Machine-learning estimates for possibly hypothetical materials

Cs3CeDyHoSe6 (C2/c, no. 15); ML-r²SCAN+rVV10; average electron effective mass 1.09 m0
Ba6Ge4BSbF8 (P21/c); ML-r²SCAN+rVV10; average electron effective mass 0.64 m0
Hf2Zn4Ga2Ge2O15 (R3, no. 146); ML-r2SCAN; average electron effective mass 0.34 m0
Ti2Al6Sn4W3N20 (Pc, no. 7); ML-r2SCAN; average electron effective mass 1.32 m0